Machine-learning estimates, not calculations

Compound; Space group; System; Method; Remark; Result
diamond cubic Si; Fd-3m; B on Si's site next to S on Si's site; ML-estimated HSE06; shallow levels aren't counted; +1/0 charge-state transition energy above the VBM 0.84 eV
β-Ga2O3; -; Al on the Ga site next to interstitial C; ML-HSE06; -; binding energy in the neutral charge state 0.08 eV